Surrogate-model predictions for possibly hypothetical materials (not simulated directly)

Formula, Symmetry, Theory, Ionization potential [eV]
trigonal Co₂ScN₃(10-12), P-3m1, ML-r2SCAN+rVV10, 3.84